Rough figures, taken from calculations and perturbed at random.

Here the hole barrier for a Ta3Al gate on amorphous SiO2 (remark: a learned potential made the glass; doubtful) is given by approximate r2SCAN with HSE06 band edges as 5.2 eV.
The short answer is that the approximate r2SCAN with HSE06 band edges hole barrier for WGe2 on ZnTe(110) (remark: this method failed a lab check: a barrier's change between two contacts on one III–V crystal; this method failed a lab check: a barrier's change between two nitrides or other such compounds on Si or Ge) is 0.40 eV.
The predicted hole barrier for orthorhombic W2C(010)/orthorhombic BeSiN2(010) (remark: this method failed a lab check: a barrier's change between two metals on one substrate), using approximate r2SCAN+rVV10 with HSE06 band edges, is 3.69 eV.
Method: approximate r2SCAN with hybrid band edges; property: hole barrier; structure: the interface between amorphous Dy0.6Hf0.4O1.7 and SiGe3 (remark: a learned potential made the glass; this method failed its lab check; 4f levels left out); value: 2.9 eV.
The approximate r2SCAN+rVV10 with HSE06 band edges number for the hole barrier of hexagonal Ru(10-10)/half-Heusler TaRuSb(110) (remark: this method failed a lab check: a barrier's change between two metals on one substrate) is 1.3 eV.
Modelling a Ru3Sr gate on amorphous Al2O3 (remark: a learned potential made the glass; doubtful) with approximate r2SCAN with HSE06 band edges, one finds that the hole barrier is about 5.00 eV.
In the approximate r2SCAN with HSE06 band edges description of largely disordered Cd on amorphous Al2O3 with 4.5 O/nm² between them (remark: a learned potential made the glass; doubtful), the hole barrier is 3.1 eV.
As for YTe on ZnO(0001) (remark: this method failed its lab check), the hole barrier with approximate r2SCAN with HSE06 band edges comes out at about 2.41 eV.
Approximate r2SCAN with hybrid band edges puts the hole barrier for the interface between amorphous Dy0.6Al0.4O1.5 and single-layer WS2 (remark: a learned potential made the glass; this method failed its lab check; 4f levels left out) at 1.5 eV.
The entry for the WSi2(110)–single-layer HfSe2 interface (remark: this method failed a lab check: a barrier's change between two contacts, against spectra) records the approximate r2SCAN+rVV10 with HSE06 band edges hole barrier as about 0.75 eV.
Our approximate r2SCAN+rVV10 with HSE06 band edges estimate of the hole barrier for tetragonal Nb3Si(100)/antiperovskite K3AuO(100) (remark: this method failed a lab check: a barrier's change between two metals on one substrate) is about 1.3 eV.
With exchange and correlation described by approximate r2SCAN with HSE06 band edges, the hole barrier for 4H-SiC(000-1) contacted by YNi (remark: this method failed its lab check) is about 1.5 eV.
